Estimates, from a fitted model

For each compound: ML-estimated band gap energy [eV]; ML-estimated Youngs modulus [GPa]
Ca₄Sb₂WO₁₂ 3.9, 183
Zn₂MoO₄ 1.4, 143
Li₂NiGe₃Se₈ 1.6, 38.6
GdSCl 3.4, 68
CsScO₂ 4.9, 90
orthorhombic ErRuTaO₆ [Pbcn] 1.1, 189
Rb12Pt3I20Cl2 1.3, 13.9
PtBrO 1.1, 58
BaLi₄(BO₃)₂ 6.4, 80
Ba2Sc2BeI10Cl2 3.0, 19.3
Mn₃V₇O₁₉ 1.2, 105
Ca₀.₉₉Cu₀.₀₁O 5.5, 192
In₁.₃Au₀.₇Se₂.₃ 1.1, 39.1
Mn4Bi2I3 1.4, 30.6
CuHgPS3 2.1, 55
Ba₂MgMoSe₀.₂O₅.₈ 2.3, 191
monoclinic NaGe₂P₃ [C2/c] 1.7, 53
Rb₂Sn₀.₃Pb₀.₇GeBr₆ 2.1, 16.9
Ti₂MnCo₀.₀₄Mg₀.₉₆O₆ 2.3, 209
Rb₃Nb₃B₂Mo₃O₂₁ 3.2, 73
Ti5AlS8 0.17, 116
CsZr₀.₅₄W₁.₄₆O₆ 3.5, 92
Cs₂SnBr₁.₁₉Cl₄.₈₁ 4.1, 14.1
In₀.₀₅Ga₀.₉₅N 3.1, 267
Ca2Sc0.7Fe0.3SbO6 2.6, 212
Na₂Nd₄Ag₄S₉ 2.2, 68
Mg₈Sn₄S₁₅ 2.6, 70
Cs₃Sb₀.₇₃Bi₁.₂₇F₉ 4.4, 28.3
Cu2ZnSn0.03Ge0.97S4 2.1, 91
Sr₃MgTa₂O₉ 4.5, 218
As₂Mn₅Sb₂Sr 0.70, 79
Lu0.36Nd0.64AsO4 5.3, 146